At the ML-HSE06 level, the (010) surface of C18H28Cl4N4O10Se2Zn (space group P-1) (from the bulk band edges) shows an ionization potential of 6.58 eV.
According to ML-HSE06, Ba3Ra2Cu2Tc2O10 (010) (space group P-1) (from the bulk band edges) has an ionization potential of 2.70 eV.
According to ML-r2SCAN, the (01-1) face of Tb2Ge2O7 (terbium pyrogermanate) (space group P-1) (from the bulk band edges) (remark: 4f levels left out) has an ionization potential of 7.42 eV.
At the ML-r2SCAN+U level, Ca3CrO6 (0001) (space group R-3) (from the bulk band edges) shows an ionization potential of 4.80 eV.